Neural-network predictions for real and hypothetical materials (not simulated directly)

According to ML-r²SCAN, Ir2Pt3P10 in P21/c has a mean lattice thermal conductivity with one isotope of each element at 300 K by the Boltzmann equation in r2SCAN of 46 W/(m K).

According to ML-HSE06, Cu6SiNi9SnRh5 in P3m1 has a predicted band gap of 0.00 eV.